SrGe on diamond(111)
functional: ML-r2SCAN meta-GGA
interface energy: 3.48 J/m²

TiMo7 [Im-3m, cubic], (321)-oriented surface
functional: ML-r2SCAN meta-GGA
surface energy: 3.25 J/m2

BaAs4 [P-1, triclinic], (10-1)-oriented surface, from the bulk band edges
functional: ML-HSE06 hybrid DFT
ionization potential: 3.89 eV

NbTeO4 [Cmmm]
functional: ML-optB86b-vdW
formation energy: -1.86 eV/atom